Properties predicted by machine learning for possibly hypothetical materials.

Calculations on amorphous SiO2/HfO2 with an oxide layer of 75% Rb and 25% Ce with ML-DFT-r2SCAN (remark: a learned potential made the glass; this method failed a lab check; the HfO2 is largely crystalline) yield a ΔV_th of -1.559 V.
Calculations on interstitial Zn in In2Te3 (C2/m) with an ML model of the study of a defect (r²SCAN, against HSE06's band edges) (remark: further charges may be stable) yield an E_form (mid-gap Fermi level, growth conditions favoring the defect) of 0.60 eV.